Machine-learning estimates, not calculations

estimated HSE predicts that Nb on B's site next to interstitial Mn in h-BN in P63/mmc (remark: shallow levels aren't counted) has a transition level above valence band (+1/0) of 3.09 eV.

surrogate HSE predicts that the B-Zn pair (B_{Zr}–Zn_{Hf}) in HfZrO4 in Pc, No. 7 (modeled as an ordered alloy) (remark: shallow levels aren't counted) has a transition level above valence band (+2/+1) of 0.36 eV.

ML-predicted HSE predicts that the C-W pair (C_{O}–W_{Hf}) in monoclinic HfO2 (remark: shallow levels aren't counted) has a transition level above valence band (-2/-3) of 5.64 eV.

surrogate HSE gives the As-vacancy pair (As_{N}–Vac_{N}) in wurtzite AlN (remark: shallow levels aren't counted) a transition level above valence band (+1/0) of 3.91 eV.

ML-predicted HSE gives Pd on Si's site next to interstitial N in diamond cubic Si in Fd-3m (remark: shallow levels aren't counted) a transition level above valence band (0/-1) of 0.75 eV.

ML-predicted HSE predicts that the Mn-Zn pair (Mn_{Ga}–Zn_{Ga}) in wurtzite GaN in P6_3mc, No. 186 (remark: shallow levels aren't counted) has a transition level above valence band (-1/-2) of 2.28 eV.

estimated HSE predicts that the K-N pair (K_{Y}–N_{O}) in cubic Y2O3 in Ia-3, No. 206 (remark: shallow levels aren't counted) has a transition level above valence band (0/-2) of 2.63 eV.

ML-HSE gives Lu on Al's site next to Sc on Al's site in theta-Al2O3 in C2/m (remark: shallow levels aren't counted) a transition level above valence band (+1/0) of 0.31 eV.